Task: estimate the ML-HSE06 + spin-orbit coupling result for In₀.₈₁₂₅Al₀.₁₈₇₅As₀.₃₇₅P₀.₆₂₅/InₓAl₁₋ₓAs (x = 0.75) grown on InP(001) (remark: this method failed a lab check).
Answer: Ev(In₀.₈₁₂₅Al₀.₁₈₇₅As₀.₃₇₅P₀.₆₂₅) - Ev(In₀.₇₅Al₀.₂₅As) -0.28 eV

Q: What does ML-r2SCAN give for Al in Pt at 700 K?
A: The ΔG_seg (bulk → GB) is 0.00 eV.

Q: What does ML-r2SCAN give for the (100) surface plane of MgZrO₃ (space group P2₁/c)?
A: The surface energy γ is 1.30 J/m^2.

Task: estimate the ML-r2SCAN result for the (013) surface plane of NaCaGa₈Sb₂As₇ (space group Imma).
Answer: surface energy γ 0.60 J/m^2